Estimates from a network trained on simulations for real and hypothetical materials.

ML-HSE06+D3 predicts that monoclinic CaMgSiP₄ (P2₁, #4) has a static dielectric constant κ of 12.6.
ML-DFT (r2SCAN) predicts that tetragonal Y₄N₂Te₃ (I4₁, #80) has a static dielectric constant κ of 18.5.
ML-PBEsol+U gives rhombohedral NiTiO₃ (R3̄, #148) a static dielectric constant κ of 19.6.
ML-r2SCAN+U and HSE06 predicts that monoclinic Ba₂Co₂IF₇ (P2₁/m, #11) has a static dielectric constant κ of 10.2.
ML-r2SCAN+U, with HSE06's ε∞ gives monoclinic Fe₂O₂(RuO₃) (P2₁/c, #14) a static dielectric constant κ of 23.1.
ML-r2SCAN+U and PBEsol+U predicts that monoclinic Ac₂NiGeO₆ (C2/c, #15) has a static dielectric constant κ of 23.7.
ML-hybrid DFT (HSE06) predicts that orthorhombic ScHfPaO₆ (Pbcn, #60) has a static dielectric constant κ of 23.9.
ML-DFT (r2SCAN) gives monoclinic CsPb(BF₄)₃ (Cm, #8) a static dielectric constant κ of 7.8.